Surrogate-model predictions

formula & method & remark & work of separation [J/m²] \\
\hline
C2/c PrNbO4(22-1) on Fd-3m Si(111) & surrogate r²SCAN+rVV10 & - & 1.73 \\
Pm-3m Ca3PN(100) on P4/nmm LaOCl(001) & surrogate r²SCAN+rVV10 & - & 0.44 \\
CaWO$_4$(001) with a Li(110) overlayer & surrogate r²SCAN+rVV10 & this method failed a lab check: a work of adhesion's change between two substrates & 1.01 \\
orthorhombic Pd$_3$S(001) with a fcc Cu(110) overlayer & surrogate r²SCAN+rVV10 & - & 2.94 \\
cubic Ir(100) with a 413 MAX phase AlTi$_4$N$_3$(0001) overlayer & surrogate r²SCAN+rVV10 & - & 6.75 \\
orthorhombic Sr$_2$Nb$_2$O$_7$(010) with a Cu3Au-type PaIr$_3$(100) overlayer & surrogate r²SCAN+rVV10 & this method failed a lab check: work of separation & 1.61 \\
monoclinic NdS$_2$(100) with a TiO$_2$(100) (P4$_2$/mnm) overlayer & surrogate r²SCAN+rVV10 & - & 0.66 \\
Nb$_2$C(01$\bar{1}$1) with a Cr(110) overlayer & surrogate r²SCAN+rVV10 & this method has passed no lab check, and failed one on pairs that react & 4.08 \\
bcc Li(100) with a CsCl-type NdCd(100) overlayer & surrogate r²SCAN+rVV10 & - & 1.41 \\
cubic AuZn(110) with a rhombohedral Ni$_3$C(01$\bar{1}$2) overlayer & surrogate r²SCAN+rVV10 & - & 3.28 \\
I4/mcm CoSn2(110) on Im-3m W(100) & surrogate r²SCAN+rVV10 & - & 4.12 \\
Im-3m Fe(100) on I4/mmm Mn2Au(110) & surrogate r²SCAN+rVV10 & - & 3.22 \\
Fm-3m CaTe(100) on Fm-3m BaTe(100) & surrogate r²SCAN+rVV10 & - & 0.31 \\
orthorhombic TiGe$_2$(010) with a cubic LaMg$_2$(100) overlayer & surrogate r²SCAN+rVV10 & - & 2.24 \\
hexagonal Hf$_3$Al$_3$C$_5$(0001) with a cubic LiZn(111) overlayer & surrogate r²SCAN+rVV10 & - & 1.83 \\
trigonal Tm$_2$O$_2$S(0001) with a trigonal Ta$_2$C(0001) overlayer & surrogate r²SCAN+rVV10 & this method failed a lab check: work of separation & 2.75 \\
L12 ThRh$_3$(111) with a bcc Cr(100) overlayer & surrogate r²SCAN+rVV10 & - & 3.58 \\
monoclinic Te$_2$O$_5$(001) with a cementite-type Cr$_3$C(010) overlayer & surrogate r²SCAN+rVV10 & this method failed a lab check: work of separation & 4.05 \\
cubic SrTiO$_3$(100) with a cubic Co$_2$MnSi(211) overlayer & surrogate r²SCAN+rVV10 & this method failed a lab check: work of separation & 1.69 \\
rhombohedral YOF(01$\bar{1}$2) with a tetragonal Hf$_3$Si$_2$(100) overlayer & surrogate r²SCAN+rVV10 & this method failed a lab check: work of separation & 2.1 \\
perovskite NdScO$_3$(100) with a bcc W(110) overlayer & surrogate r²SCAN+rVV10 & this method failed a lab check: work of separation & 2.28 \\
orthorhombic BaTiO$_3$(100) with a fcc Pt(110) overlayer & surrogate r²SCAN+rVV10 & this method failed a lab check: work of separation & 1.81 \\
cubic LaSn$_3$(110) with a cubic ScS(100) overlayer & surrogate r²SCAN+rVV10 & - & 0.8 \\
monoclinic SrBi$_2$O$_4$(100) with a tetragonal NbPd$_3$(101) overlayer & surrogate r²SCAN+rVV10 & this method failed a lab check: work of separation & 1.8 \\
cubic TmMg(100) with a tetragonal Y$_2$BiO$_2$(101) overlayer & surrogate r²SCAN+rVV10 & - & 2.22 \\
R-3m Sb(01-15) on Pna21 MgSiN2(010) & surrogate r²SCAN+rVV10 & this method failed a lab check: work of separation & 0.47 \\
trigonal CaCd$_2$Sb$_2$(10$\bar{1}$1) with a monoclinic NbSb$_2$(20$\bar{1}$) overlayer & surrogate r²SCAN+rVV10 & this method failed a lab check: work of separation & 0.71 \\
P63/mmc PtSn(10-11) on P4mm BaTiO3(100) & surrogate r²SCAN+rVV10 & this method failed a lab check: work of separation & 1.19 \\
rock-salt HoS(100) with a cubic AuZn(100) overlayer & surrogate r²SCAN+rVV10 & - & 1.73 \\
Fm-3m Ag(111) on R-3c Zr3O(10-11) & surrogate r²SCAN+rVV10 & - & 2.36 \\
P-3m1 SiTe2(10-10) on C2/c Nb2O5(111) & surrogate r²SCAN+rVV10 & this method failed a lab check: work of separation & 0.3 \\
pyrite-type PdSb$_2$(110) with a cubic Laves phase PrPt$_2$(110) overlayer & surrogate r²SCAN+rVV10 & - & 2.45 \\